Estimates for ideal, clean interfaces

formula	theory	remark	ideal work of separation (W_sep) [J/m²]
Im-3m W(110) on Fm-3m HfN(100)	estimated r2SCAN+rVV10	-	3.67
Ti5Al2C3(0001) on CaTiO3(100)	estimated r2SCAN+rVV10	this method failed a lab check: work of separation	2.94